Machine-learning estimates, not calculations

With ML-estimated HSE06, we obtain for C on O's site next to a vacancy of O in hexagonal La2O3 an energy lowering upon pairing, C_O(-2) + v_O(+1) → C_O–v_O(-1) of 0.65 eV.

Calculations on the Y_Al-Zn_La complex in rhombohedral LaAlO3 with ML-predicted HSE06 yield a charge-conserving binding energy for Y_Al(0) + Zn_La(-3) → Y_Al–Zn_La(-3) of 0.51 eV.

With estimated HSE06, we obtain for S on Ge's site next to Te on Ge's site in diamond-cubic Ge [Fd-3m] a binding energy (positive if they attract) (Fermi level at the valence band's top) of 0.72 eV.

With ML-estimated HSE06, we obtain for one Mn atom in an interstitial position adjacent to Ca on the Cu sublattice in Cu2O [Pn-3m] a binding energy of the complex formed via Ca_Cu(+1) + Mn_i(0) → Ca_Cu–Mn_i(+1) of 0.65 eV.

With surrogate HSE06, we obtain for Ta at a site normally held by Hf directly beside a single Sc atom replacing Hf in monoclinic HfO2 a binding energy evaluated at the host's own trapped hole's level of -0.09 eV.

Calculations on Ga at an interstitial site immediately neighbouring an interstitial Ga atom in β-Ga2O3 with surrogate HSE06 yield a binding energy for E_F pinned at the conduction band's bottom of 0.69 eV.

With ML-estimated HSE06, we obtain for a complex of Mg in place of one W atom and a Re_W substitution in tungstenite (WS2) [P63/mmc] an energy gain upon Mg_W(-3) + Re_W(+1) → Mg_W–Re_W(-2) of 1.52 eV.

With estimated HSE06, we obtain for Cl on O's site next to Ge on Zn's site in wurtzite ZnO a binding energy (positive if they attract) (between neutral defects) of 0.05 eV.

Calculations on F on C's site next to interstitial Cr in 4H-SiC with estimated HSE06 yield an association energy for F_C(0) + Cr_i(0) → F_C–Cr_i(0) of 2.62 eV.

With ML-estimated HSE06, we obtain for C on N's site next to Zr on Si's site in β-Si3N4 [P63/m] a binding energy (positive if they attract) (Fermi level at mid-gap) of -0.25 eV.

With estimated HSE06, we obtain for beryllium replacing an aluminum atom next to scandium in place of one aluminum atom in α-Al2O3 a binding energy with pair and constituents neutral of 0.32 eV.

Calculations on the nearest-neighbour configuration of substitutional Be on the Zn site and a single Li atom replacing Zn in crystalline InGaZnO4, with Ga and Zn ordered in rows with estimated HSE06 yield a binding energy of the complex formed via Be_Zn(0) + Li_Zn(0) → Be_Zn–Li_Zn(0) of 0.27 eV.